Estimated by a model fitted to DFT

ML-estimated HSE06 gives a nearest-neighbor pair of a N_i interstitial and Zn at an Al site in 2H-AlN (remark: shallow levels aren't counted) a ε(+1/0) above the valence band maximum of 1.23 eV.
ML-predicted r2SCAN predicts that the +1 state of N_i in zircon, ZrSiO4 has a hopping barrier for long-range diffusion of 1.81 eV.
estimated HSE06 predicts that substitutional F on the Si sublattice next to a K atom at an interstitial site in zinc-blende SiGe (F-43m) (an ordered alloy) has an energy lowering upon pairing, F_Si(0) + K_i(+1) → F_Si–K_i(+1) of 0.94 eV.
estimated HSE06 predicts that Ga occupying one P site and B on the In sublattice side by side in zinc-blende InP (F-43m) has a charge-conserving binding energy for B_In(0) + Ga_P(+1) → B_In–Ga_P(+1) of 0.77 eV.
ML-estimated HSE06 gives Ag on Si's site next to interstitial Cr in diamond cubic Si (Fd-3m) a binding energy (positive if they attract) (Ag_Si(-2) + Cr_i(+1) → Ag_Si–Cr_i(-1)) of 1.64 eV.
ML-estimated HSE06 predicts that interstitial La paired with Sn at a site normally held by Al at nearest-neighbour distance in rhombohedral LaAlO3 (R-3c) has a binding energy (positive if they attract) (Sn_Al(+1) + La_i(+2) → Sn_Al–La_i(+3)) of -0.18 eV.
ML-HSE06 predicts that Li on the Ga site paired with a W atom occupying an In site in In0.5Ga0.5As, with In and Ga in alternate (001) planes (the real alloy is mostly random) has a binding energy of the 0 complex of 1.12 eV.
ML-predicted r2SCAN predicts that Cd on Si moving with a neighbouring V_Si with charge -2 in 3C-SiC has a rate-limiting migration barrier of 3.83 eV.